double perovskite Ca2ScSbO6, Sc_{i} migration, ion charge: 2, path: the easiest by ML-HSE06 on a learned potential's paths -> activation energy for migration 1.73 eV
nickel manganese scandium oxide (NiMnSc2O6) (space group Imma) by ML-r2SCAN+U -> bulk modulus 200 GPa
Ra2NpS6 (space group P42/nmc) by ML-r2SCAN+rVV10 -> shear modulus μ 22.7 GPa
TiAlLaNbOx glass (Ti:Al:La:Nb = 44:21:19:16) by ML-r2SCAN (remark: a learned potential made the glass) -> static k value 22.6
intermetallic Hf2Ir9Au (space group C2/m) by ML-r2SCAN -> formation energy from the elements -0.45 eV/atom
Ca3Fe2Ge4Sb (space group P3221) by ML-r2SCAN -> bulk modulus 59 GPa
amorphous HfO2/largely disordered BeHf interface, with 4.5 interfacial O atoms per nm² by ML-r2SCAN (remark: a learned potential made the glass; this method failed a lab check) -> eWF 3.53 eV
LiNb2H11C12O6 (space group P-1) by ML-HSE06 -> estimated band gap E_g 3.60 eV
ScOF (space group P4/nmm), C on O's site by ML-HSE06 (remark: further charges may be stable) -> E(0/-) - E_VBM 3.23 eV
SnC (tin monocarbide) (space group Pa-3) by ML-r2SCANh -> static ε_r 18.3
HgMnAlS4 (space group P-3m1) by ML-r2SCAN -> estimated band gap E_g 0.00 eV
R-3c LaCuO3(11-20) on I4/mcm Cr5B3(101) by ML-r2SCAN+rVV10 (remark: this method failed a lab check) -> work of separation per unit area 5.20 J m⁻²
Gd4Si2O7Se3 (1 0 1) surface (space group I41/amd) by ML-r2SCAN -> E_surf 0.84 J m⁻²
scandium palladium arsenide (Sc4Pd7As6) (space group Im-3m), (2 1 1) slab by ML-r2SCAN -> WF 4.20 eV
Al2In4SiS9 (0 0 1) surface (space group P-1), from the bulk band edges by ML-r2SCAN+rVV10 -> ionization energy 5.57 eV
Y4Co2Pb3S5O10 (space group C2), Pb and Y on each other's sites, charge: 0 by ML-r2SCAN -> ΔE for site exchange of a nearby atom pair 0.70 eV